These calculated values have been blurred a little, so none is exact.

In this work, the minimum energy found with respect to the nearest pair for charge 0 and defect–defect distance 4.03 Å for N on O's site next to Ti on In's site in bixbyite In2O3 (Ia-3) at the approximate r²SCAN level is 0.23 eV.
Within approximate r²SCAN, the partition energy E_part (in In0.5Al0.5As − in InP) for Mg substituting for Al or In at the In0.5Al0.5As/InP(001) interface (1.43×10¹⁴ per cm²) comes to -0.17 eV.
For the energy barrier for migration within the (0 0 1) plane for migration of the S_{O}–Vac_{O} pair in TiO2 (P4_2/mnm, No. 136, rutile, q=+2), the approximate HSE06 value is about 1.4 eV.
Within the approximate PBE0 approximation, the (+1/-1) transition level above the valence band for the P-Si pair (PGe–SiGe) in α-quartz GeO2 (P3_121, No. 152) (remark: P_Ge–Si_Ge(-1) has rearranged away from the named sites; the host may rearrange around P_Ge–Si_Ge(-1)) takes the value 5.84 eV.
If approximate PBE0 is used for Lu on Hf's site next to interstitial Cu in monoclinic HfO2 (P21/c), the resulting Eb (isolated defects minus complex) for (Lu_{Hf}-Cu_{i})• from Lu_{Hf}′ + Cu_{i}•• is about 1.1 eV.
The entry for La-doped Ta at 650 K records the approximate r²SCAN Gibbs energy of GB segregation as about -1.1 eV.
For substitutional B on Si site 8 (7 Ti and 1 Si neighbors) in the film of the amorphous Ti0.50Si0.50/Si contact (sample 1), approximate r²SCAN (VASP, relaxed) gives the change in electron barrier height (ΔΦB,n) as about 0.07 eV.
For Cu in an interfacial interstitial site of the Ge-on-Si(001) heterostructure (0.84×10¹⁴ per cm²) (remark: another sort of site lies lower), we find the approximate r²SCAN segregation energy from bulk Si to be about 0.10 eV.
With exchange and correlation described by approximate HSE06 with spin–orbit coupling, the CBO (AlP − Al0.1875Ga0.8125P) for a Ga0.8125Al0.1875P/AlP heterostructure, pseudomorphic on GaP(001) is -0.4 eV.
